Estimates, from a fitted model

This thesis concerns Ca3LaCd6, which has an ML-estimated longitudinal sound velocity of 3.63 mm/μs.
This thesis concerns MgGaO4B0.96Yb0.04, which has an ML-estimated band gap of 6.04 eV.